# Learned estimates of DFT results for possibly hypothetical materials

When C13H14ClFO4 (space group C2, no. 5) is calculated with ML-r²SCAN+rVV10 shifted to the HSE06 gap, the refractive index at a wavelength of 589 nm is 1.7. When BaF3 (space group P21/m, no. 11) is calculated with ML-r²SCAN shifted to the HSE06 gap, the refractive index at a wavelength of 589 nm is 1.9.